# Machine-learning estimates for possibly hypothetical materials (not simulated directly)

Task: estimate the ML-r2SCAN+D3 result for amorphous Ge32As29S39 (remark: a learned potential made the glass).
Answer: formation energy E_f -0.09 eV atom⁻¹

Task: estimate the ML-DFT-r2SCAN result for the CrSi3/amorphous hafnium oxide interface (remark: a learned potential made the glass; this method failed a lab check).
Answer: Φm,eff 3.84 eV

Task: estimate the ML-r2SCANh result for Zr2Ta2ZnSN6 (Fmm2, no. 42).
Answer: formation enthalpy -1.35 eV atom⁻¹

Q: What does ML-r2SCAN+rVV10 give for K2Ce2AgPb6 (Amm2, no. 38)?
A: The shear modulus G is 16.4 GPa.

Task: estimate the ML-DFT-HSE06 result for AcAsON2 (P4mm, no. 99).
Answer: predicted electronic band gap 1.63 eV

Q: What does ML-RPBE give for an Y4NiRh3(021) slab (Pmmm, no. 47)?
A: The adsorption energy of OH calculated with the RPBE functional is -1.72 eV.

Q: What does ML-rev-vdW-DF2 give for Y2ScAl4Ga8N15 (R3, no. 146)?
A: The predicted electronic band gap is 2.07 eV.

Q: What does ML-DFT-r2SCAN give for Y27Mg12Zn5Ru10 (P4/mmm, no. 123)?
A: The formation enthalpy is -0.28 eV atom⁻¹.

Q: What does ML-DFT-r2SCAN give for TaNiRh (Pmna, no. 53)?
A: The plasma energy ħω_p is 2.97 eV.

Task: estimate the ML-r2SCAN+rVV10 result for amorphous Ti0.38Ge0.29Zr0.2Si0.13O2 (remark: a learned potential made the glass).
Answer: ΔEf -2.85 eV atom⁻¹

Task: estimate the ML-DFT-r2SCAN result for a PdV2Te6(20-1) slab (C2/m, no. 12).
Answer: E_vac − EF 4.96 eV

Task: estimate the ML-DFT-r2SCAN result for the C impurity in Al at T = 700 K.
Answer: Gibbs free energy of grain boundary segregation -0.46 eV

Task: estimate the ML-r2SCAN+U+rVV10 result for MgTiBr6 (P-31m, no. 162).
Answer: formation enthalpy -1.38 eV atom⁻¹

Q: What does ML-DFT-r2SCAN give for the point defect V_Cr^{0} in Cr2IrPt (P-3m1, no. 164) (Cr-rich chemical potentials)?
A: The ΔEf is 2.05 eV.

Q: What does ML-r2SCAN+rVV10 give for ZrV4H4Pb3O16 (P-1)?
A: The electron effective mass is 6.7 m0.

Q: What does ML-r2SCAN+rVV10 give for BiGa2Te3 (Immm, no. 71)?
A: The shear modulus G is 21.6 GPa.

Task: estimate the ML-r2SCAN+rVV10 result for Y4Si3O12 (I-43d, no. 220).
Answer: bulk elastic modulus 132 GPa

Q: What does ML-r2SCAN+rVV10 give for monolayer phosphorene in contact with tantalum nitride (100)?
A: The unrelaxed interfacial cleavage energy is 2.99 J m-2.

Q: What does ML-DFT-r2SCAN give for Rh3Sb7 (P-3m1, no. 164)?
A: The room-temperature resistivity is 49 micro-ohm cm.

Task: estimate the ML-DFT-r2SCAN result for a Be4B2Te3H2O3(10-11) slab (R-3m, no. 166) (from the bulk band edges).
Answer: ionization energy 5.57 eV

Q: What does ML-r2SCAN with HSE06's shift give for amorphous B53Te47 (remark: a learned potential made the glass; this method failed a lab check)?
A: The predicted Tauc optical gap is 1.49 eV.

Task: estimate the ML-r2SCAN+rVV10 result for the (123) surface of TlCu2InS4 (I-4).
Answer: surface energy per unit area 0.60 J m-2

Q: What does ML-r2SCAN+rVV10 with HSE06 band edges give for a ThIr5(11-21) (P6/mmm) contact to Ca4As2O(001) (I4/mmm) (remark: this method failed a lab check)?
A: The n-type Schottky barrier height is 0.61 eV.

Q: What does ML-r2SCAN with HSE06's shift give for amorphous zirconium tellurium oxynitride (Te/(Zr+Te) = 0.49, N/(N+O) = 0.34) (remark: a learned potential made the glass; this method failed a lab check)?
A: The predicted Tauc optical gap is 2.89 eV.

Q: What does an ML model of a dielectric-dependent hybrid+SOC give for the junction between β-(AlxIn1−x)2O3 (x = 0.75) and β-(AlxGa1−x)2O3 (x = 0.75) on a (−201) β-Al1.5In0.25Ga0.25O3 substrate (remark: this method failed a lab check)?
A: The conduction band step from the first layer to the second layer is 0.29 eV.

Q: What does ML-DFT-r2SCAN give for Tm2H6WO9 (P21/c, no. 14) (remark: without LO-TO splitting)?
A: The top zone-centre optical mode is 3745 cm^-1.

Task: estimate the ML-DFT-PBEsol result for the (101) surface of Ti2Si (I4/mcm).
Answer: E_vac − EF 3.65 eV

Q: What does ML-RPBE give for a Zr8C4N3(100) slab (P4332, no. 212)?
A: The RPBE-calculated hydrogen adsorption energy ΔE_H* is -0.78 eV.

Task: estimate the ML-DD-RSH-CAM result for the point defect V_Cu in CuInSiS4 (I-4, no. 82) (remark: further charges may be stable).
Answer: acceptor ionization energy (0/-1) 0.72 eV

Q: What does ML-DFT-r2SCAN give for ScNi2ZnGa2 (P-3m1)?
A: The formation enthalpy is -0.48 eV atom⁻¹.

Task: estimate the ML-r2SCAN+rVV10 result for a Ba2OsC4(100) slab (Fdd2, no. 43) (from the bulk band edges).
Answer: ionization energy 2.22 eV

Task: estimate the ML-DFT-HSE06 result for a neutral O vacancy in CaWO4 (I41/a) (O-rich).
Answer: ΔEf 5.58 eV